Within ML-DFT (r2SCAN), monoclinic IrAsTe (P2_1/c) is found to have an ε∞ (r2SCAN) of 17.5. Within ML-DFT (r2SCAN), Ag2HgSnSe2S2 (C2) is found to have an ε∞ (r2SCAN) of 9.6. Within ML-hybrid DFT (HSE06), monoclinic PbHf(PO4)2 (C2/c) is found to have a high-frequency dielectric constant of 3.21. tetragonal BaTa7As7O37 (P4bm) was studied in ML-hybrid DFT (HSE06), where its high-frequency dielectric constant equals 3.49. Within ML-DFT (r2SCAN), tetragonal CaAg2GeSe4 (I-42m) is found to have an ε∞ (r2SCAN) of 6.91. tetragonal Ag2GeF6 (P4_2/mnm) was studied in ML-HSE06, on the structure from r²SCAN0, where its high-frequency dielectric constant (HSE06) equals 2.29. triclinic Ac2CoSnO6 (actinium cobalt tin oxide) (P-1) was studied in ML-r²SCAN+U and HSE06, where its high-frequency dielectric constant equals 4.31. Within ML-hybrid DFT (HSE06), monoclinic Ba7CrCu2O12 (barium chromium copper oxide) (C2/m) is found to have a high-frequency dielectric constant of 4.58. Within ML-r²SCAN and r²SCAN+rVV10, Sc(O2)(OH)·3H2O (Cm) is found to have a high-frequency dielectric constant of 2.64. Within ML-DFT (r2SCAN), triclinic AgLaTeSe (P-1) is found to have an ε∞ (r2SCAN) of 8.7. Within ML-HSEsol, Sc2YTa2SbO12 (C2/c) is found to have a high-frequency dielectric constant of 4.16. monoclinic SrPtH3 (strontium platinum hydride) (C2/c) was studied in ML-DFT (r2SCAN), where its ε∞ (r2SCAN) equals 6.88. monoclinic Dy3FeInSe7 (dysprosium iron indium selenide) (C2/c) was studied in ML-r²SCAN and HSE06, where its high-frequency dielectric constant equals 7.45. Within ML-DFT (r2SCAN), K3Bi3US8 (R-3m) is found to have an ε∞ (r2SCAN) of 5.96. Within ML-hybrid DFT (HSE06), rhombohedral MnTiF6 (manganese titanium fluoride) (R-3) is found to have a high-frequency dielectric constant of 2.38. orthorhombic InAlF4 (indium aluminum fluoride) (Cmcm) was studied in ML-hybrid DFT (HSE06), where its high-frequency dielectric constant equals 2.87. Within ML-DFT (r2SCAN), Ge3(AsO4)F3 (P1) is found to have a high-frequency dielectric constant of 2.93. Within ML-DFT (r2SCAN), W3Mo2O15 (Cc) is found to have an ε∞ (r2SCAN) of 4.87. monoclinic Cs3K2Al3TiF18 (Cm) was studied in ML-hybrid DFT (HSE06), where its high-frequency dielectric constant equals 1.97. tetragonal Ba3FeMoO7 (barium iron molybdenum oxide) (I4mm) was studied in ML-hybrid DFT (HSE06), where its high-frequency dielectric constant equals 4.75. monoclinic EuFe4CuO9 (europium iron copper oxide) (P2/c) was studied in ML-hybrid DFT (HSE06), where its high-frequency dielectric constant equals 6.39. Be3ZnSO3 (P-4m2) was studied in ML-r²SCAN and HSE06, where its high-frequency dielectric constant equals 3.69. Within ML-hybrid DFT (HSE06), monoclinic LaIn2AgTe4Se (C2/m) is found to have a high-frequency dielectric constant of 9.0. Within ML-r²SCAN and r²SCAN+rVV10, RbAuThTe3 (Cmcm) is found to have a high-frequency dielectric constant of 7.59.